Machine-learning estimates (not calculations)

Crystal; Symmetry; System; Theory; Remark; Result
Cl12 Cs3 Fr3 Te2; P-31c; -; ML-r²SCAN+U+rVV10; -; predicted bandgap 2.2 eV
Rh₂Ge/α-Ga₂O₃(0001); -; -; ML-r²SCAN with HSE06 band edges; this method failed a lab check; φ_Bn 1.5 eV
B2 Cs1 O6 Ta1; Pmn2₁; substitutional F on the O site; ML-hybrid DFT (HSE06); further charges may be stable; acceptor level (0/−1) above E_v 4.7 eV
largely disordered W₃Ti/HfO₂ interface, with 7 O/nm² at the interface; -; -; ML-DFT (r2SCAN); a learned potential made the glass; work of separation W_sep without relaxation 3.3 J/m2